Estimated by a model fitted to DFT

formula; functional; remark; W_sep [J/m2]
cubic La(111)/cubic TiRu(100) interface; ML-predicted r2SCAN+rVV10; -; 4.12
Cu3Au-type HfIr₃(100)/3C-Ag(111) interface; ML-predicted r2SCAN+rVV10; -; 3.29
wurtzite-stannite Cu₂MgSiS₄(010)/trigonal HfS₂(0001) interface; ML-predicted r2SCAN+rVV10; -; 0.31
I4/mmm WSi2(101) on F-43m GaSb(110); ML-predicted r2SCAN+rVV10; this method failed a lab check: work of separation; 1.4